Learned estimates of DFT results for known or invented materials

Q: What does ML-r2SCAN+rVV10 give for bilayer TiBr$_2$ (remark: this method failed a lab check)?
A: The separation work is 0.201 J/m².

Task: estimate the ML-r2SCAN+rVV10 result for bilayer Pt$_2$SbTe$_2$ (remark: this method failed a lab check).
Answer: separation work 0.559 J/m²

Task: estimate the ML-r2SCAN+rVV10 result for bilayer TaRuSe$_4$ (remark: this method failed a lab check).
Answer: separation work 0.360 J/m²

Task: estimate the ML-r2SCAN+rVV10 result for bilayer YTe (remark: this method failed a lab check).
Answer: separation work 0.393 J/m²

Task: estimate the ML-r2SCAN+rVV10 result for bilayer CuF(OH) (remark: this method failed a lab check).
Answer: separation work 0.862 J/m²

Q: What does ML-r2SCAN+rVV10 give for bilayer VF$_4$ (remark: this method failed a lab check)?
A: The separation work is 0.268 J/m².

Task: estimate the ML-r2SCAN+rVV10 result for bilayer MnY2S4 (remark: this method failed a lab check).
Answer: separation work 0.324 J/m²

Task: estimate the ML-r2SCAN+rVV10 result for bilayer ScSb2Te4 (remark: this method failed a lab check).
Answer: separation work 0.323 J/m²

Task: estimate the ML-r2SCAN+rVV10 result for bilayer Ta$_3$SiTe$_6$ (remark: this method failed a lab check).
Answer: separation work 0.362 J/m²

Q: What does ML-r2SCAN+rVV10 give for bilayer YKI (remark: this method failed a lab check)?
A: The separation work is 0.248 J/m².

Q: What does ML-r2SCAN+rVV10 give for bilayer Zr$_2$S (remark: this method failed a lab check)?
A: The separation work is 0.441 J/m².

Task: estimate the ML-r2SCAN+rVV10 result for 2L-FeCoTe4 (remark: this method failed a lab check).
Answer: separation work 0.566 J/m²